# Output of a DFT surrogate for materials that may not exist (not simulated directly)

Calculations on Ti4PdIn3 [I4/mmm] with ML-DFT-r2SCAN yield an interband ε2 (0.5 eV) of 47.
Calculations on Zr5N4 [P-3m1] with ML-r2SCAN+rVV10 yield an interband ε2 (0.5 eV) of 75.
Calculations on tetragonal MnNi2Al5 [I4/mmm, tetragonal] with ML-DFT-r2SCAN yield an interband ε2 (0.5 eV) of 37.7.
With ML-DFT-r2SCAN, we obtain for tetragonal NbPt9Rh2 [P4/mmm, tetragonal] an interband ε2 (0.5 eV) of 168.
Calculations on monoclinic Mn3Pd6Bi [P21/m, monoclinic] with ML-DFT-r2SCAN yield an interband ε2 (0.5 eV) of 74.
Calculations on Na3SnBi2 [Cmcm] with ML-r2SCAN+rVV10 yield an interband ε2 (0.5 eV) of 22.8.
Calculations on monoclinic LaNiGa11 [C2/m, monoclinic] with ML-DFT-r2SCAN yield an interband ε2 (0.5 eV) of 167.
With ML-DFT-r2SCAN, we obtain for Ba4TmHg3Pt3 [P63/mmc] an interband ε2 (0.5 eV) of 54.
With ML-DFT-r2SCAN, we obtain for tetragonal PtCo2Ge2 [P4/nmm, tetragonal] an interband ε2 (0.5 eV) of 51.
With ML-DFT-r2SCAN, we obtain for tetragonal Ca2NiAsN [P4/mmm, tetragonal] an interband ε2 (0.5 eV) of 5.8.
Calculations on tetragonal Ba4SrIn4Ag6Sn6 [P4/mmm, tetragonal] with ML-DFT-r2SCAN yield an interband ε2 (0.5 eV) of 56.
Calculations on Sr6Zn3Ni9Sn4Ge8 [P-6m2] with ML-DFT-r2SCAN yield an interband ε2 (0.5 eV) of 57.
With ML-r2SCAN+rVV10, we obtain for Ca3AgS [Pm-3m] an interband ε2 (0.5 eV) of 27.0.
With ML-DFT-r2SCAN, we obtain for orthorhombic Nb12IrAl3 [Pmmm, orthorhombic] an interband ε2 (0.5 eV) of 126.
With ML-DFT-r2SCAN, we obtain for monoclinic Sr8In3 [C2/m, monoclinic] an interband ε2 (0.5 eV) of 26.7.
With ML-DFT-r2SCAN, we obtain for tetragonal WPt12Zn3 [P4/mmm, tetragonal] an interband ε2 (0.5 eV) of 70.
Calculations on tetragonal SrZn5Cu4 [P4/mmm, tetragonal] with ML-DFT-r2SCAN yield an interband ε2 (0.5 eV) of 98.
With ML-DFT-r2SCAN, we obtain for orthorhombic MnPt6In5 [Cmmm, orthorhombic] an interband ε2 (0.5 eV) of 62.
With ML-DFT-r2SCAN, we obtain for hexagonal CaNiAl [P-62m, hexagonal] an interband ε2 (0.5 eV) of 79.
With ML-DFT-r2SCAN, we obtain for tetragonal Sr2Ca2Mg [I4/mmm, tetragonal] an interband ε2 (0.5 eV) of 59.
With ML-r2SCAN+rVV10, we obtain for cubic CaZn2FePt7 [Im-3m, cubic] an interband ε2 (0.5 eV) of 64.
Calculations on orthorhombic Y3B8Pd5 [Pbam, orthorhombic] with ML-DFT-r2SCAN yield an interband ε2 (0.5 eV) of 60.
With ML-DFT-r2SCAN, we obtain for Sr5Si2Ni20Ge3 [P-1] an interband ε2 (0.5 eV) of 78.
Calculations on tetragonal Pt9AuMg2 [P4/mmm, tetragonal] with ML-DFT-r2SCAN yield an interband ε2 (0.5 eV) of 123.
Calculations on tetragonal ScTc5Al4 [P4/mmm, tetragonal] with ML-DFT-r2SCAN yield an interband ε2 (0.5 eV) of 84.
With ML-DFT-r2SCAN, we obtain for tetragonal MoAsRu3W [I4/mmm, tetragonal] an interband ε2 (0.5 eV) of 49.
With ML-DFT-r2SCAN, we obtain for hexagonal Al2NiAs2 [P63mc, hexagonal] an interband ε2 (0.5 eV) of 8.5.
With ML-DFT-r2SCAN, we obtain for rhombohedral MnNi4Mg3 [R-3m, rhombohedral] an interband ε2 (0.5 eV) of 50.
With ML-DFT-r2SCAN, we obtain for Ge2Pd2Ir2ZnIn [P-4m2] an interband ε2 (0.5 eV) of 62.
With ML-DFT-r2SCAN, we obtain for Mg5Sb9 [R-3m] an interband ε2 (0.5 eV) of 83.
With ML-DFT-r2SCAN, we obtain for tetragonal Ba2Au4GaGe3 [P-4m2, tetragonal] an interband ε2 (0.5 eV) of 55.
With ML-DFT-r2SCAN, we obtain for monoclinic W4Mo3 [C2/m, monoclinic] an interband ε2 (0.5 eV) of 29.2.